{"formula": "LaHfNbO5", "sg": "P2/c, #13", "xc": "ML-DFT-r2SCAN", "shear modulus [GPa]": 71}
{"formula": "ZnScCrO4", "sg": "P-1, #2", "xc": "ML-DFT-r2SCAN", "shear modulus [GPa]": 72}
{"formula": "Sc2Zn5Hg2", "sg": "P-1, #2", "xc": "ML-DFT-r2SCAN", "shear modulus [GPa]": 31.3}
{"formula": "Na12In2Sn3Pd7", "sg": "Cm, #8", "xc": "ML-r2SCAN+rVV10", "shear modulus [GPa]": 13.7}
{"formula": "CuIn5Te8", "sg": "P-42m, #111", "xc": "ML-r2SCAN+rVV10", "shear modulus [GPa]": 16.4}
{"formula": "Bi2Mg6O9", "sg": "P-1", "xc": "ML-DFT-r2SCAN", "shear modulus [GPa]": 54}
{"formula": "HgSb28Pd49Se", "sg": "P21212", "xc": "ML-DFT-r2SCAN", "shear modulus [GPa]": 30.8}
{"formula": "Li2Ti2Ga3ReSi2O17", "sg": "P-1", "xc": "ML-DFT-r2SCAN", "shear modulus [GPa]": 56}
{"formula": "Cu3YS3", "sg": "Pm, #6", "xc": "ML-DFT-r2SCAN", "shear modulus [GPa]": 33.6}
{"formula": "LiInSnSe4", "sg": "I-4, #82", "xc": "ML-r2SCAN+rVV10", "shear modulus [GPa]": 14.0}
{"formula": "WTeO6", "sg": "P-3m1, #164", "xc": "ML-r2SCAN+U", "shear modulus [GPa]": 114}
{"formula": "Rb2Fe3Cu2BiO10", "sg": "P1, #1", "xc": "ML-r2SCAN+U", "shear modulus [GPa]": 26.7}